ML-r2SCAN+U gives K3Mn6V2O14 (P-1) a splitting between the top valence band and the next same-spin band of 0.117 eV.
ML-r2SCAN+rVV10 predicts that NpBr₂Cl₃ (Imm2) has a splitting between the top valence band and the next same-spin band of 0.039 eV.
ML-r2SCAN+U predicts that Li₂Co(SiO₃)₂ (C2/m) has a splitting between the top valence band and the next same-spin band of 0.038 eV.
ML-r2SCAN+U predicts that Ca₂CrAsO₆ (P2₁/m) has a splitting between the top valence band and the next same-spin band of 0.015 eV.